Values estimated by a neural network for possibly hypothetical materials (not simulated directly)

Formula	Theory	Remark	Work of adhesion Wad for rigid separation [J m⁻²]
a-Al2O3 with a NiSc metal gate, interfacial oxygen 4.5 nm⁻²	ML-DFT (r2SCAN)	a learned potential made the glass	3.14